P4/nmm BiOI(001) on I-42m Cu2ZnGeSe4(001)
functional: ML-r²SCAN+rVV10 with HSE06 band edges
valence band discontinuity ΔE<sub>v</sub> (positive if higher in BiOI): -2.1 eV

CeO<sub>2</sub>(111)/RbLaO<sub>2</sub>(10-11) heterointerface, lattice match 2
functional: ML-r²SCAN+rVV10 with HSE06 band edges
valence band discontinuity ΔE<sub>v</sub> (positive if higher in CeO<sub>2</sub>): -1.1 eV

CsCuO(100)/BeTe(100) heterointerface
functional: ML-r²SCAN+rVV10 with HSE06 band edges
valence band discontinuity ΔE<sub>v</sub> (positive if higher in CsCuO): 0.0 eV

P42/mnm SnO2(100) on P-3m1 La2O2S(01-11)
functional: ML-r²SCAN+rVV10 with HSE06 band edges
valence band discontinuity ΔE<sub>v</sub> (positive if higher in SnO<sub>2</sub>): -1.9 eV